Machine-learning estimates, not calculations

When Pt3Sn(111) on Al-ended V2AlC(0001) (211 MAX structure) is calculated with ML-estimated r²SCAN+rVV10 (remark: this method has passed no lab check, and failed one on pairs that react), the work of separation is 4.08 J/m². We ran ML-estimated r²SCAN+rVV10 on Fm-3m ThGe(100) on Pm-3m TbMg(100) and found that its work of separation is 2.08 J/m². When P-1 Mg2V2O7(010) on P21/c As2Se3(010) is calculated with ML-estimated r²SCAN+rVV10, the work of separation is 0.27 J/m². When a film of AlAs(110) [F$\bar{4}$3m] on RbAu(110) [Pm$\bar{3}$m] is calculated with ML-estimated r²SCAN+rVV10, the work of separation is 0.81 J/m². When a film of YbHg(100) [Pm$\bar{3}$m] on Pd$_{3}$B(001) [Pnma] is calculated with ML-estimated r²SCAN+rVV10, the work of separation is 3.04 J/m². When the Cs(110)/BaSnF₆(112̄0) interface is calculated with ML-estimated r²SCAN+rVV10 (remark: this method failed a lab check: work of separation), the work of separation is 0.83 J/m². We ran ML-estimated r²SCAN+rVV10 on a film of Tl(10$\bar{1}$0) [P6$_{3}$/mmc] on Na$_{3}$Sb(0001) [P6$_{3}$/mmc] (remark: this method failed a lab check: work of separation) and found that its work of separation is 0.52 J/m². When a film of Cr(100) [Im$\bar{3}$m] on TaS$_{3}$(10$\bar{2}$) [P2$_{1}$/m] is calculated with ML-estimated r²SCAN+rVV10, the work of separation is 2.32 J/m². We ran ML-estimated r²SCAN+rVV10 on a film of Au(100) [Fm$\bar{3}$m] on Na$_{3}$As(10$\bar{1}$0) [P6$_{3}$/mmc] (remark: this method failed a lab check: work of separation) and found that its work of separation is 1.19 J/m². We ran ML-estimated r²SCAN+rVV10 on a film of Yb(110) [Fm$\bar{3}$m] on Ba$_{4}$As$_{2}$O(001) [I4/mmm] (remark: this method failed a lab check: work of separation) and found that its work of separation is 0.98 J/m². We ran ML-estimated r²SCAN+rVV10 on a film of TaNi$_{2}$(112) [I4/mmm] on HgCdTe$_{2}$(001) [P$\bar{4}$m2] [zincblende (100)] (remark: this method failed a lab check: work of separation) and found that its work of separation is 1.93 J/m². When Cmcm HfGe2(021) on P4/mmm FePt(001) is calculated with ML-estimated r²SCAN+rVV10, the work of separation is 3.63 J/m².